Estimates, from a fitted model

For each compound: ML-estimated band-gap energy [eV]; ML-estimated atomic volume [Å^3]; ML-estimated highest zone-center phonon frequency [THz]
CdBi6Se8I4 is 1.19, 30.8, 5.82
Sn0.9Cu0.1O2 [P4_2/mnm] is 3.45, 11.67, 23.6
Na6Ge2O7 is 4.53, 13.83, 22.8
Cu2ZnSn0.6Ge0.4S4 is 1.69, 19.48, 11.4
CsLaSeO is 3.49, 28.7, 13.8
Si0.92Ga0.08 is 1.00, 20.1, 15.5
Rb0.95K0.05Cl is 8.20, 35.8, 4.06
NbCdOTe is 0.65, 19.52, 16.4
LiHoS2 is 3.50, 20.5, 9.57
TlCe2CuSe4 is 1.38, 26.6, 5.94
Cu2.82Ag0.18AsS4 is 1.36, 18.66, 11.2
Bi0.86Sb1.14Se3 is 0.89, 27.4, 6.20
Mg9B2C4Br8 is 3.13, 19.75, 37.8
NiBr1.94Cl0.06 is 2.84, 24.4, 8.44
FeAsO3 is 2.22, 12.77, 25.1
MgAsSe is 1.70, 23.2, 9.62
LiMgP0.06V0.94O4 is 3.42, 10.88, 27.9
KPrPbSe3 is 1.61, 30.7, 5.36
TlSn0.9Ge0.1I3 is 1.74, 40.0, 3.96
K2Ag3Sb3Se7 is 1.61, 27.7, 6.69
Ca2Mn3BeAs4 is 0.88, 20.3, 12.1
Hg2.7Ba0.3SbAsS3 [P2_1/c] is 1.60, 25.7, 10.6
Er2TeO2 is 2.10, 18.74, 14.7
Zn2GeS3.2Se0.8 [Pnma] is 2.80, 21.7, 11.9